Crystal, Symmetry, Theory, Remark, Result
amorphous Si76Ga13La11 oxide, -, an ML model of a learned potential, -, density 2.81 g/cm³
CoMg/a-ZrO2 interface, -, ML-r2SCAN meta-GGA, a learned potential made the glass; this method failed a lab check, effective work function 3.52 eV
NaTaO3/SrZr0.5Ge0.5O3 (substrate: BaSnO3(001)), -, an ML model of a dielectric-dependent hybrid + SOC, this method failed a lab check, hole barrier from the first layer into the second 0.33 eV
Hf18H18AuN6NaO2S6, "P-1, No. 2", ML-HSE06 hybrid DFT, -, estimated band gap 0.00 eV